Estimates from a network trained on simulations for materials that may not exist.

According to ML-DFT-r2SCAN, Ta2V2O3 [C2/m] has a highest phonon frequency of 642 cm-1.

According to ML-DFT-r2SCAN, NaHgF3 [P2_13] has a highest phonon frequency of 411 cm-1.

According to ML-DFT-r2SCAN, TmZnSn2 [P4/nmm] has a highest phonon frequency of 179 cm-1.

According to ML-DFT-r2SCAN, CaP4O11 [Cmce] has a highest phonon frequency of 1409 cm-1.

According to ML-DFT-r2SCAN, SrLaAlS4 [I-4] has a highest phonon frequency of 482 cm-1.

According to ML-r2SCAN+rVV10, Li2CaThS4 [P2/m] has a highest phonon frequency of 374 cm-1.

At the ML-DFT-r2SCAN level, LiSi2N3 [Cmc2_1] shows a highest phonon frequency of 1171 cm-1.

According to ML-r2SCAN+rVV10, Hg3In2Se6 [C2/c] has a highest phonon frequency of 236 cm-1.

At the ML-DFT-r2SCAN level, Nd2(SO4)3 [R-3c] shows a highest phonon frequency of 1278 cm-1.

At the ML-DFT-r2SCAN level, SrAl2S4 [P2_1/c] shows a highest phonon frequency of 539 cm-1.

According to ML-DFT-r2SCAN, hexagonal Gd(OH)3 has a highest phonon frequency of 3768 cm-1.

According to ML-DFT-r2SCAN, ZnNiB5PtN3O7 [P-1] has a highest phonon frequency of 1532 cm-1.

According to ML-DFT-r2SCAN, TbMnSi [Pnma] has a highest phonon frequency of 318 cm-1.

According to ML-DFT-r2SCAN, KNb(PO4)2 [C2/c] has a highest phonon frequency of 1282 cm-1.

According to ML-DFT-r2SCAN, AlSn2PdF [P-3m1] has a highest phonon frequency of 403 cm-1.

According to ML-r2SCAN+rVV10, AgPb4O4Br [P2_1/c] has a highest phonon frequency of 553 cm-1.